Task: estimate the ML-r2SCAN result for the EuSi$_{2}$/InGaAs$_{2}$(110) interface.
Answer: interfacial energy per unit area (γ$_{int}$) -0.2 J m⁻²

Q: What does ML-r2SCAN give for Ca5Si3 on BP(001)?
A: The interfacial energy per unit area (γ$_{int}$) is 0.1 J m⁻².

Q: What does ML-r2SCAN give for the CoZn$_{13}$/Si(001) interface?
A: The interfacial energy per unit area (γ$_{int}$) is 0.9 J m⁻².

Q: What does ML-r2SCAN give for the Ni$_{3}$Si/3C-SiC(110) interface?
A: The interfacial energy per unit area (γ$_{int}$) is 2.1 J m⁻².

Q: What does ML-r2SCAN give for the ScSi/diamond(001) interface?
A: The interfacial energy per unit area (γ$_{int}$) is 3.3 J m⁻².

Task: estimate the ML-r2SCAN result for the La$_{2}$Ni$_{3}$/In$_{2}$AsP(001) interface.
Answer: interfacial energy per unit area (γ$_{int}$) -2.1 J m⁻²

Task: estimate the ML-r2SCAN result for the ScSb/InGaP$_{2}$(110) interface.
Answer: interfacial energy per unit area (γ$_{int}$) 0.1 J m⁻²

Q: What does ML-r2SCAN give for the VNi$_{2}$Ga/Si(111) interface?
A: The interfacial energy per unit area (γ$_{int}$) is -0.2 J m⁻².

Q: What does ML-r2SCAN give for the Hf$_{2}$Si/InGaP$_{2}$(001) interface?
A: The interfacial energy per unit area (γ$_{int}$) is 0.2 J m⁻².

Task: estimate the ML-r2SCAN result for the MoIr$_{3}$/GaAs(110) interface.
Answer: interfacial energy per unit area (γ$_{int}$) 1.3 J m⁻²

Q: What does ML-r2SCAN give for Zr2Rh on CdTe(110)?
A: The interfacial energy per unit area (γ$_{int}$) is 0.2 J m⁻².

Q: What does ML-r2SCAN give for the Nb$_{3}$Os/c-BN(001) interface?
A: The interfacial energy per unit area (γ$_{int}$) is 3.6 J m⁻².

Q: What does ML-r2SCAN give for the AgZn/Si(001) interface?
A: The interfacial energy per unit area (γ$_{int}$) is 1.0 J m⁻².

Q: What does ML-r2SCAN give for the PdCu$_{3}$/O-terminated diamond(110) interface?
A: The interfacial energy per unit area (γ$_{int}$) is 2.2 J m⁻².

Q: What does ML-r2SCAN give for the TiCr$_{2}$/ZnO(10-10) interface?
A: The interfacial energy per unit area (γ$_{int}$) is -1.0 J m⁻².

Task: estimate the ML-r2SCAN result for the Fe$_{3}$Si/CdZnTe$_{2}$(110) interface.
Answer: interfacial energy per unit area (γ$_{int}$) 2.2 J m⁻²

Q: What does ML-r2SCAN give for the V$_{3}$Ge/Si(001) interface?
A: The interfacial energy per unit area (γ$_{int}$) is 0.9 J m⁻².

Task: estimate the ML-r2SCAN result for the CaSi/Ge(110) interface.
Answer: interfacial energy per unit area (γ$_{int}$) 0.0 J m⁻²

Task: estimate the ML-r2SCAN result for the PdCu$_{3}$/c-BN(001) interface.
Answer: interfacial energy per unit area (γ$_{int}$) 4.7 J m⁻²

Q: What does ML-r2SCAN give for the RhO$_{2}$/ZnTe(001) interface?
A: The interfacial energy per unit area (γ$_{int}$) is -1.2 J m⁻².

Task: estimate the ML-r2SCAN result for the Ta$_{2}$Ni/N-terminated diamond(001) interface.
Answer: interfacial energy per unit area (γ$_{int}$) 2.4 J m⁻²

Q: What does ML-r2SCAN give for RhIn on Si(111), with segregated P?
A: The interfacial energy per unit area (γ$_{int}$) is 0.0 J m⁻².

Task: estimate the ML-r2SCAN result for WIr3 on Ga2AsSb(001).
Answer: interfacial energy per unit area (γ$_{int}$) 1.1 J m⁻²

Task: estimate the ML-r2SCAN result for the Co$_{2}$Si/Si(001) interface, with Al segregated at the interface.
Answer: interfacial energy per unit area (γ$_{int}$) 0.6 J m⁻²

Task: estimate the ML-r2SCAN result for the LaB$_{6}$/AlP(001) interface.
Answer: interfacial energy per unit area (γ$_{int}$) 1.4 J m⁻²

Task: estimate the ML-r2SCAN result for Pt3Pb on GaP(001).
Answer: interfacial energy per unit area (γ$_{int}$) -0.3 J m⁻²

Task: estimate the ML-r2SCAN result for the NbPd$_{3}$/H-terminated diamond(001) interface.
Answer: interfacial energy per unit area (γ$_{int}$) 1.9 J m⁻²

Q: What does ML-r2SCAN give for V5Si3 on ZnO(0001)?
A: The interfacial energy per unit area (γ$_{int}$) is 0.3 J m⁻².

Q: What does ML-r2SCAN give for the VPt/InP(110) interface?
A: The interfacial energy per unit area (γ$_{int}$) is 0.7 J m⁻².

Task: estimate the ML-r2SCAN result for TiB2 on Ge(001).
Answer: interfacial energy per unit area (γ$_{int}$) 2.4 J m⁻²

Task: estimate the ML-r2SCAN result for the YPt$_{2}$/Si(001) interface.
Answer: interfacial energy per unit area (γ$_{int}$) -0.1 J m⁻²

Q: What does ML-r2SCAN give for LaZn on Si(110), with segregated P?
A: The interfacial energy per unit area (γ$_{int}$) is -0.8 J m⁻².